Estimated by a model fitted to DFT

Calculations on a Zn–Co defect pair (Zn_Hf–Co_i) in HfZrO4 (hafnium zirconate) (#7) (an ordered alloy) with ML-predicted HSE06 (remark: shallow levels aren't counted) yield a transition level ε(4+/3+) measured down from the CBM of 5.27 eV.